These calculated values have been blurred a little, so none is exact

1. 4H-silicon carbide (P63mc, No. 186), nearest-neighbor O_{i}–Si_{C} pair: approximate HSE (remark: the host may rearrange around Si_C–O_i(+4); Si_C–O_i(+4) may not be converged) complex binding energy for p-type limit, EF = Ev (energy cost of separating the pair) 3.46 eV
2. aluminum nitride, nearest-neighbor Zr_{Al}–O_{N} pair: approximate HSE complex binding energy for O_{N}′ + Zr_{Al}′ → (O_{N}–Zr_{Al})′′ (energy cost of separating the pair) 1.32 eV
3. hexagonal lanthanum oxide (P-3m1, No. 164), nearest-neighbor V_{O}–Zr_{La} pair: approximate HSE (remark: a level of Zr_La(0) may be missing) complex binding energy for neutral defects (energy cost of separating the pair) -0.53 eV
4. c-indium oxide, nearest-neighbor Ge_{In}–Ga_{In} pair: approximate HSE complex binding energy for neutral defects (energy cost of separating the pair) -0.37 eV
5. germanium, nearest-neighbor Bi_{Ge}–As_{Ge} pair: approximate HSE complex binding energy for neutral defects (energy cost of separating the pair) 0.23 eV
6. gallium nitride, nearest-neighbor Mg_{Ga}–Ca_{Ga} pair: approximate HSE complex binding energy for n-type limit, EF = Ec (energy cost of separating the pair) -0.82 eV
7. HZO (Pc, No. 7), nearest-neighbor V_{O}–Ta_{Hf} pair, chemically ordered alloy: approximate HSE (remark: some electrons of Ta_Hf–v_O(-5) may be the host's own; Ta_Hf–v_O(-5) may not be converged; some electrons of Ta_Hf(-3) may be the host's own) complex binding energy for Ta_{Hf}′′′ + V_{O}′′ → (Ta_{Hf}–V_{O})′′′′′ (energy cost of separating the pair) 0.66 eV
8. α-Al2O3 (R-3c), Cl on O's site next to N on O's site: approximate HSE complex binding energy for neutral defects (energy cost of separating the pair) 5.3 eV
9. hafnium oxide (Pca21, No. 29), nearest-neighbor Sc_{Hf}–N_{O} pair: approximate HSE (remark: the host may rearrange around N_O–Sc_Hf(+4); N_O–Sc_Hf(+4) may not be converged; the host may rearrange around N_O(+7); N_O(+7) may not be converged; the host may rearrange around Sc_Hf(+1)) complex binding energy for Fermi level at the host's own trapped hole's level (energy cost of separating the pair) 0.7 eV
10. alpha-quartz germanium dioxide, nearest-neighbor V_{O}–Hf_{Ge} pair: approximate HSE complex binding energy for Hf_{Ge}^× + V_{O}^× → (Hf_{Ge}–V_{O})^× (energy cost of separating the pair) -0.31 eV
11. silicon, nearest-neighbor Na_{i}–C_{Si} pair: approximate HSE (remark: the host may rearrange around C_Si–Na_i(-1)) complex binding energy for C_{Si}^× + Na_{i}^• + 2 e⁻ → (C_{Si}–Na_{i})′ (energy cost of separating the pair) 0.42 eV
12. IGZO (P2/m, No. 10), nearest-neighbor F_{i}–Sn_{Ga} pair, chemically ordered alloy: approximate HSE (remark: F_i can rearrange into a lower defect) complex binding energy for Sn_{Ga}^• + F_{i}^× → (Sn_{Ga}–F_{i})^• (energy cost of separating the pair) 0.65 eV
13. C-type yttrium oxide, nearest-neighbor V_{Y}–Hf_{Y} pair: approximate HSE (remark: the host may rearrange around Hf_Y–v_Y(+1)) complex binding energy for Hf_{Y}^• + V_{Y}^× → (Hf_{Y}–V_{Y})^• (energy cost of separating the pair) 0.22 eV
14. monoclinic zirconia, nearest-neighbor N_{O}–Ge_{Zr} pair: approximate HSE (remark: the host may rearrange around Ge_Zr–N_O(+7); Ge_Zr–N_O(+7) may not be converged) complex binding energy for Ge_{Zr}^• + N_{O}^••••• + h⁺ → (Ge_{Zr}–N_{O})^••••••• (energy cost of separating the pair) 1.75 eV